These notes report only estimates from a machine-learned model of what the named methods would give, not calculations or measurements. Some random noise has been added.

For the Fe-on-Zn substitution with a single Au atom replacing Zn as its nearest neighbour in ZnTe (F-43m) (remark: all defects neutral), the estimated HSE06 defect-defect binding energy is 2.3 eV.
For the pairwise binding energy for Li at an interstitial site directly beside Sb occupying one As site in zinc-blende BAs (remark: all defects neutral), the estimated HSE06 value is 0.38 eV.
For P occupying one S site paired with La substituting for Zn at nearest-neighbour distance in ZnS (F-43m) (remark: all defects neutral), the defect-defect binding energy expected from estimated HSE06 is 3.34 eV.
Within estimated HSE06, the pair binding energy (neutral charge states, negative if unbound) for Sn substituting for Ca paired with Pt at an interstitial site at nearest-neighbour distance in fluorite CaF2 comes to 2.19 eV.
With exchange and correlation described by estimated HSE06, the neutral complex binding energy for an interstitial H atom with substitutional C on the O site as its nearest neighbour in HfZrO4 (Pc) is 3.4 eV.
